{"compound": "Zn0.1875Cd0.8125Se/CdS heterojunction grown on InP(001)", "method": "ML-HSE06 + SOC", "remark": "this method failed a lab check", "E_v(first layer) - E_v(second layer) [eV]": 0.6}
{"compound": "In0.5Ga0.5As/In0.625Al0.375As on GaAs(001)", "method": "ML-HSE06 + SOC", "remark": "this method failed a lab check", "E_v(first layer) - E_v(second layer) [eV]": 0.2}
{"compound": "Al0.625Ga0.375Sb/MgS0.5Se0.5 heterojunction grown on InP(001)", "method": "ML-HSE06 + SOC", "remark": "this method failed a lab check", "E_v(first layer) - E_v(second layer) [eV]": 2.5}
{"compound": "InP0.0625Sb0.9375/In0.3125Ga0.6875As0.75Sb0.25 on GaSb(001)", "method": "ML-HSE06 + SOC", "remark": "this method failed a lab check", "E_v(first layer) - E_v(second layer) [eV]": 0.5}
{"compound": "Si0.625Ge0.375/In0.0625Ga0.9375As heterojunction grown on GaAs(001)", "method": "ML-HSE06 + SOC", "remark": "this method failed a lab check", "E_v(first layer) - E_v(second layer) [eV]": 0.1}
{"compound": "In0.3125Ga0.6875As0.0625P0.9375/Al0.6875Ga0.3125As heterojunction grown on GaAs(001)", "method": "ML-HSE06 + SOC", "remark": "this method failed a lab check", "E_v(first layer) - E_v(second layer) [eV]": 0.0}
{"compound": "Al0.5Ga0.5As/AlSb on GaAs0.5P0.5(001)", "method": "ML-HSE06 + SOC", "remark": "this method failed a lab check", "E_v(first layer) - E_v(second layer) [eV]": -1.0}
{"compound": "GaAs0.875P0.125/Al0.375Ga0.625As heterojunction grown on GaAs(001)", "method": "ML-HSE06 + SOC", "remark": "this method failed a lab check", "E_v(first layer) - E_v(second layer) [eV]": 0.2}
{"compound": "MgS0.4375Te0.5625/InAs0.4375P0.5625 heterojunction grown on InP(001)", "method": "ML-HSE06 + SOC", "remark": "this method failed a lab check", "E_v(first layer) - E_v(second layer) [eV]": -0.5}
{"compound": "In0.0625Al0.4375Ga0.5N/In0.0625Al0.875Ga0.0625N heterojunction grown on GaN(10−10)", "method": "ML-HSE06 + SOC", "remark": "this method failed a lab check", "E_v(first layer) - E_v(second layer) [eV]": 0.3}
{"compound": "Hg0.375Cd0.625Se0.5625Te0.4375/Zn0.3125Cd0.6875Te on CdTe(001)", "method": "ML-HSE06 + SOC", "remark": "this method failed a lab check", "E_v(first layer) - E_v(second layer) [eV]": 0.0}
{"compound": "In0.375Ga0.625P/In0.875Al0.125P on Ge(001)", "method": "ML-HSE06 + SOC", "remark": "this method failed a lab check", "E_v(first layer) - E_v(second layer) [eV]": 0.0}
{"compound": "Ge0.875Sn0.125/CdS heterojunction grown on Ge(001)", "method": "ML-HSE06 + SOC", "remark": "this method failed a lab check", "E_v(first layer) - E_v(second layer) [eV]": 2.0}
{"compound": "In0.1875Al0.125Ga0.6875As0.5P0.5/In0.8125Al0.1875P on InP(001)", "method": "ML-HSE06 + SOC", "remark": "this method failed a lab check", "E_v(first layer) - E_v(second layer) [eV]": 0.4}
{"compound": "Al0.9375Ga0.0625Sb/In0.625Ga0.375As0.9375Sb0.0625 on InAs(110)", "method": "ML-HSE06 + SOC", "remark": "this method failed a lab check", "E_v(first layer) - E_v(second layer) [eV]": 0.1}
{"compound": "In0.875Al0.125P/In0.25Al0.75As on InAs0.6875P0.3125(001)", "method": "ML-HSE06 + SOC", "remark": "this method failed a lab check", "E_v(first layer) - E_v(second layer) [eV]": -0.1}
{"compound": "Cd0.125Zn0.875O/Mg0.25Cd0.125Zn0.625O heterojunction grown on GaN(0001)", "method": "ML-HSE06 + SOC", "remark": "this method failed a lab check", "E_v(first layer) - E_v(second layer) [eV]": 0.2}
{"compound": "In0.875Al0.125P/In0.0625Al0.9375As heterojunction grown on InP(001)", "method": "ML-HSE06 + SOC", "remark": "this method failed a lab check", "E_v(first layer) - E_v(second layer) [eV]": -0.1}
{"compound": "CdSe0.75Te0.25/Al0.3125Ga0.6875As on In0.5Al0.5As(001)", "method": "ML-HSE06 + SOC", "remark": "this method failed a lab check", "E_v(first layer) - E_v(second layer) [eV]": -0.3}
{"compound": "In0.875Ga0.125As/In0.125Al0.75Ga0.125As0.6875Sb0.3125 heterojunction grown on InP(001)", "method": "ML-HSE06 + SOC", "remark": "this method failed a lab check", "E_v(first layer) - E_v(second layer) [eV]": 0.1}
{"compound": "Al0.875Ga0.125As/In0.25Ga0.75P on AlP(001)", "method": "ML-HSE06 + SOC", "remark": "this method failed a lab check", "E_v(first layer) - E_v(second layer) [eV]": 0.1}
{"compound": "GaAs/Sn0.375Al0.625 on GaAs(001)", "method": "ML-HSE06 + SOC", "remark": "this method failed a lab check", "E_v(first layer) - E_v(second layer) [eV]": -0.3}
{"compound": "Si0.21875Ge0.6875Sn0.09375/Ge on In0.25Ga0.75As(001)", "method": "ML-HSE06 + SOC", "remark": "this method failed a lab check", "E_v(first layer) - E_v(second layer) [eV]": -0.1}
{"compound": "GaAs/In0.875Al0.125As0.3125P0.6875 on InP(001)", "method": "ML-HSE06 + SOC", "remark": "this method failed a lab check", "E_v(first layer) - E_v(second layer) [eV]": 0.5}
{"compound": "In0.8125Ga0.1875As0.375P0.625/In0.125Al0.5625Ga0.3125As0.375Sb0.625 heterojunction grown on InP(110)", "method": "ML-HSE06 + SOC", "remark": "this method failed a lab check", "E_v(first layer) - E_v(second layer) [eV]": -0.6}
{"compound": "GaAs0.5P0.5/In0.5Ga0.5P on GaAs(001)", "method": "ML-HSE06 + SOC", "remark": "this method failed a lab check", "E_v(first layer) - E_v(second layer) [eV]": 0.3}
{"compound": "Si0.09375Ge0.90625/Si heterojunction grown on Si0.5Ge0.5(001)", "method": "ML-HSE06 + SOC", "remark": "this method failed a lab check", "E_v(first layer) - E_v(second layer) [eV]": 0.7}
{"compound": "MgS0.4375Te0.5625/Zn0.5Cd0.5Se0.5625Te0.4375 on AlSb(110)", "method": "ML-HSE06 + SOC", "remark": "this method failed a lab check", "E_v(first layer) - E_v(second layer) [eV]": -0.5}
{"compound": "Al0.625Ga0.375As0.5P0.375Sb0.125/Si0.25Ge0.75 on GaAs(110)", "method": "ML-HSE06 + SOC", "remark": "this method failed a lab check", "E_v(first layer) - E_v(second layer) [eV]": -0.7}
{"compound": "Al0.1875Ga0.8125N/Mg0.25Cd0.0625Zn0.6875O on Al0.9375Ga0.0625N(0001)", "method": "ML-HSE06 + SOC", "remark": "this method failed a lab check", "E_v(first layer) - E_v(second layer) [eV]": -0.1}
{"compound": "GaAs0.0625P0.9375/GaP0.6875Sb0.3125 heterojunction grown on InP(001)", "method": "ML-HSE06 + SOC", "remark": "this method failed a lab check", "E_v(first layer) - E_v(second layer) [eV]": -0.3}
{"compound": "InAs0.375P0.625/In0.625Al0.375P heterojunction grown on In0.75Al0.25As(001)", "method": "ML-HSE06 + SOC", "remark": "this method failed a lab check", "E_v(first layer) - E_v(second layer) [eV]": 0.2}